Rough figures, taken from calculations and perturbed at random

Mg on Al's site in theta-Al2O3 (space group C2/m) was studied in approximate HSE06, where its (+1/0) donor level above the valence band equals -0.07 eV.
The complex formed by S at the P position and H at an interstitial site in GaP was studied in approximate HSE06, where its (+2/0) transition level above the valence band equals 0.19 eV.
Within approximate HSE06, the complex formed by Hf at the Al position and Mg at the Al position in AlN is found to have a (+1/0) donor level above the valence band of -0.37 eV.
The complex formed by Si at the Hf position and a vacant O site in ferroelectric orthorhombic HfO$_{2}$ was studied in approximate HSE06, where its (-3/-4) transition level above the valence band equals 5.37 eV.
Within approximate HSE06, the complex formed by B at the Mg position and N at the O position in MgO (remark: B_Mg–N_O(+4) has rearranged away from the named sites; B_Mg–N_O(+4) may not be converged) is found to have a (+4/0) transition level above the valence band of 0.95 eV.
C on Si's site next to interstitial C in 4H-SiC (space group P63mc) was studied in approximate HSE06, where its (+2/+1) double donor level above the valence band equals 1.08 eV.
Within approximate HSE06, the complex formed by Al at the Ge position and P at the Ge position in hexagonal GeO$_{2}$ (remark: the host may rearrange around Al_Ge–P_Ge(-2); Al_Ge–P_Ge(-2) may not be converged; at or just beyond a band edge in HSE06) is found to have a (0/-2) transition level above the valence band of 5.8 eV.
Within approximate HSE06, a vacant Al site in rhombohedral AlLaO$_{3}$ is found to have a (0/-3) transition level above the valence band of 1.12 eV.
Within approximate HSE06, the complex formed by P at the Si position and H at an interstitial site in hafnon (HfSiO$_{4}$) (remark: some electrons of P_Si–H_i(-4) may be the host's own) is found to have a (-2/-4) transition level above the valence band of 6.98 eV.
Within approximate HSE06, the complex formed by C at the Si position and S at the O position in alpha-quartz SiO$_{2}$ (remark: C_Si–S_O can rearrange into a lower defect; the host may rearrange around C_Si–S_O(+2)) is found to have a (+2/+1) double donor level above the valence band of 1.29 eV.
The complex formed by W at the In position and F at an interstitial site in ZnGaInO$_{4}$ (space group P2/m, no. 10) (ordered arrangement of the alloy atoms) was studied in approximate HSE06, where its (+2/+1) double donor level above the valence band equals 2.38 eV.
The complex formed by Cd at the Ga position and Cd at the Ga position in GaN was studied in approximate HSE06, where its (-1/-2) double acceptor level above the valence band equals 1.6 eV.
The complex formed by Sr at the La position and Zr at the La position in A-type La$_{2}$O$_{3}$ was studied in approximate HSE06 (remark: the host may rearrange around Sr_La–Zr_La(-1)), where its (-1/-2) double acceptor level above the valence band equals 5.14 eV.
Within approximate HSE06, the complex formed by Ta at the Hf position and interstitial O in ordered Hf$_{0.5}$Zr$_{0.5}$O$_{2}$ (space group Pc, no. 7) (ordered arrangement of the alloy atoms) (remark: the host may rearrange around Ta_Hf–O_i(-3)) is found to have a (-2/-3) triple acceptor level above the valence band of 4.9 eV.
Al on Sc's site next to Mg on Sc's site in cubic Sc2O3 (space group Ia-3) was studied in approximate HSE06, where its acceptor ionization energy (0/-1) equals 0.79 eV.
The complex formed by a substitutional Be dopant and a substitutional P dopant in cubic diamond (C) was studied in approximate HSE06, where its acceptor ionization energy (0/-1) equals 2.23 eV.
The complex formed by Re at the W position and a vacant W site in 2H-WSe$_{2}$ was studied in approximate HSE06, where its acceptor ionization energy (0/-1) equals 0.26 eV.
Within approximate HSE06, C on O's site next to In on Ga's site in β-Ga2O3 (space group C2/m) (remark: the host may rearrange around C_O–In_Ga(+2)) is found to have a (+3/+2) triple donor level above the valence band of 2.74 eV.
Within approximate HSE06, the complex formed by Be at the Ga position and a vacant Ga site in GaAs (remark: Be_Ga–v_Ga can rearrange into a lower defect) is found to have a (-2/-3) triple acceptor level above the valence band of 0.44 eV.
C on N's site in Si2N2O (space group Cmc21) was studied in approximate HSE06, where its acceptor ionization energy (0/-1) equals 2.91 eV.